Estimated by a model fitted to DFT

SiC, O atom at an interstitial site, q = -2, 3C; ML-r2SCAN; migration energy 2.78 eV
La2O3, P_O with a neighbouring V_O with charge +3, hexagonal; estimated r2SCAN; migration barrier 1.4 eV
ZnTe [F-43m], Ta on interstitial sites in charge state +1, zinc-blende; ML-r2SCAN; long-range migration barrier 0.95 eV
Ru [P63/mmc], Cd_Ru bound to a nearest-neighbour Ru vacancy, hcp; ML-r2SCAN; energy barrier for diffusion (excluding formation) 2.43 eV
YOF [R-3m], Fe(Y) diffusing via V(Y), q = +2, rhombohedral; surrogate r2SCAN; diffusion barrier 3.32 eV
Y2O3 [Ia-3], interstitial Ti atoms, q = +1, bixbyite; ML-estimated HSE06; migration barrier 2.02 eV
LiTaO3, N(i), q = -1, rhombohedral; estimated r2SCAN; diffusion barrier 1.08 eV
wurtzite BeO, +1 state of Ru interstitial; surrogate HSE06; long-range migration barrier 1.47 eV